Estimated by a model fitted to DFT

surrogate r2SCAN+rVV10 predicts that Pnma TiSi(001) on Pm-3m HoMg(100) has a work of separation per unit area of 2.67 J m⁻². surrogate r2SCAN+rVV10 predicts that GaSe(0001) (P6_3/mmc) deposited on AlP(111)B (F-43m) has a work of separation per unit area of 0.22 J m⁻². surrogate r2SCAN+rVV10 predicts that V3S(101) (I-42m) deposited on Mo5Si3(101) (I4/mcm) has a work of separation per unit area of 4.56 J m⁻². surrogate r2SCAN+rVV10 predicts that YGa2(0001) (P6/mmm) deposited on CoSi(111) (P2_13) has a work of separation per unit area of 3.27 J m⁻². surrogate r2SCAN+rVV10 gives a film of Cu(001) on ZrN(110) (rock salt type) (remark: this method has passed no lab check, and failed one on pairs that react) an interface separation energy of 2.8 J m⁻². surrogate r2SCAN+rVV10 predicts that CoPt(101) (P4/mmm) deposited on AlInN2(110) (Pmc2_1) [wurtzite (10-10)] (remark: this method failed a lab check: work of separation) has a work of separation per unit area of 1.85 J m⁻². surrogate r2SCAN+rVV10 gives Sb2Te(0001) (P-3m1) deposited on Mg(0001) (P6_3/mmc) a work of separation per unit area of 0.64 J m⁻². surrogate r2SCAN+rVV10 predicts that ZrB12(100) (Fm-3m) deposited on ThP(100) (Fm-3m) has a work of separation per unit area of 2.38 J m⁻². surrogate r2SCAN+rVV10 predicts that Cmcm CrB(111) on Fd-3m ScNi2(110) has a work of separation per unit area of 4.94 J m⁻². surrogate r2SCAN+rVV10 predicts that VB(010) (Cmcm) deposited on NbAs(103) (I4_1md) has a work of separation per unit area of 3.7 J m⁻². surrogate r2SCAN+rVV10 predicts that P4/nmm BaHCl(001) on Fm-3m BaTe(100) has a work of separation per unit area of 0.26 J m⁻². surrogate r2SCAN+rVV10 gives ScNi2(111) (Fd-3m) deposited on PdHg(111) (P4/mmm) a work of separation per unit area of 3.37 J m⁻². surrogate r2SCAN+rVV10 gives ZrRu(100) (Pm-3m) deposited on ZrAl3(101) (I4/mmm) a work of separation per unit area of 4.93 J m⁻². surrogate r2SCAN+rVV10 predicts that CoGe2(111) (Cmce) deposited on Zr3Te(110) (I-4) has a work of separation per unit area of 4.16 J m⁻². surrogate r2SCAN+rVV10 predicts that YP(100) (Fm-3m) deposited on MoB2(10-14) (R-3m) has a work of separation per unit area of 1.76 J m⁻². surrogate r2SCAN+rVV10 gives Fm-3m ZrB12(111) on Im-3m Nb(110) a work of separation per unit area of 5.99 J m⁻². surrogate r2SCAN+rVV10 gives NbN(100) (Fm-3m) deposited on Nb3Au(110) (Pm-3n) a work of separation per unit area of 3.35 J m⁻². surrogate r2SCAN+rVV10 gives SiC2N4(100) (Pn-3m) deposited on Rb2S(111) (Fm-3m) a work of separation per unit area of 0.62 J m⁻². surrogate r2SCAN+rVV10 predicts that Fd-3m NdMg2(111) on Fm-3m KCl(100) (remark: this method failed a lab check: work of separation) has a work of separation per unit area of 0.36 J m⁻². surrogate r2SCAN+rVV10 gives Pm-3m BaZrO3(100) on Cmme Pb2OClF(010) a work of separation per unit area of 0.48 J m⁻². surrogate r2SCAN+rVV10 gives ZrSi(111) (Cmcm) deposited on MoO3(100) (Pnma) (remark: this method failed a lab check: work of separation) a work of separation per unit area of 2.12 J m⁻². surrogate r2SCAN+rVV10 predicts that a film of TiAl(101) on NiSi(111) (MnP type) (remark: this method has passed no lab check, and failed one on pairs that react) has an interface separation energy of 3.42 J m⁻². surrogate r2SCAN+rVV10 predicts that TaN(11-20) (P-62m) deposited on Mg(0001) (P6_3/mmc) has a work of separation per unit area of 2.38 J m⁻². surrogate r2SCAN+rVV10 gives FeNi3(110) (Pm-3m) deposited on SrMg(100) (Pm-3m) a work of separation per unit area of 2.72 J m⁻². surrogate r2SCAN+rVV10 gives TaN(10-10) (P-6m2) deposited on W(110) (Im-3m) a work of separation per unit area of 3.46 J m⁻². surrogate r2SCAN+rVV10 predicts that RuAl(100) (Pm-3m) deposited on PdSi(101) (Pnma) has a work of separation per unit area of 4.52 J m⁻². surrogate r2SCAN+rVV10 predicts that PdS2(001) (Pbca) deposited on PrAlO3(01-12) (R-3c) has a work of separation per unit area of 0.88 J m⁻². surrogate r2SCAN+rVV10 gives Cu(111) (Fm-3m) deposited on V3Ge(111) (Pm-3n) a work of separation per unit area of 3.36 J m⁻². surrogate r2SCAN+rVV10 gives Pnma CoB(110) on R-3m PdCoO2(01-15) a work of separation per unit area of 3.3 J m⁻². surrogate r2SCAN+rVV10 predicts that FeNi(001) (P4/mmm) deposited on FeSi(110) (P2_13) (remark: this method failed a lab check: work of separation) has a work of separation per unit area of 4.2 J m⁻². surrogate r2SCAN+rVV10 predicts that TiSi2(010) (Fddd) deposited on RuGa2(001) (Fddd) (remark: this method failed a lab check: work of separation) has a work of separation per unit area of 3.17 J m⁻². surrogate r2SCAN+rVV10 predicts that Hf(0001) on MoN(10−11) (δ-MoN structure) (remark: this method has passed no lab check, and failed one on pairs that react) has an interface separation energy of 4.68 J m⁻².